* ScGa₁₅Al₁₆As₃₂ [I4̄2m]: ML-DFT-r2SCAN shear modulus 42 GPa
* InSiTe₃(0001)/trigonal SiO₂(101̄1) stack, coincidence cell 2: ML-r2SCAN+rVV10 (remark: this method failed a lab check) ideal work of separation 0.8 J/m²
* amorphous Te83Bi17 oxide: ML-DFT-r2SCAN (remark: a learned potential made the glass) static dielectric constant ε0 24
* crystalline CoC/a-ZrO₂: ML-DFT-r2SCAN (remark: a learned potential made the glass; this method failed a lab check) gate electrode EWF 4.3 eV
* HfFe₂B₂ [I4/mmm]: ML-DFT-r2SCAN compression modulus 223 GPa
* Ag₂Se(001) surface [C2/m]: ML-r2SCAN+rVV10 γ_surf 0.4 J/m²
* Nb–In–Sb metallic glass (83 at.% Nb, 4 at.% In and 13 at.% Sb): ML-r2SCAN+rVV10 (remark: a learned potential made the glass) formation energy 0.0 eV/atom
* amorphous Ni54Ti46 oxide: ML-DFT-r2SCAN (remark: a learned potential made the glass) static dielectric constant ε0 21
* BaSrIrTaS₆(210) surface [F4̄3m]: ML-DFT-r2SCAN γ_surf 0.7 J/m²
* amorphous Ir41Ni20La39: ML-DFT-r2SCAN (remark: a learned potential made the glass) mass density ρm 10.9 g/cc
* La₂Mg₄Al₃Sn [P3̄m1]: ML-DFT-r2SCAN compression modulus 54 GPa
* AgGaGeO4 [R3c]: ML-DFT-r2SCAN predicted band gap Eg 2.2 eV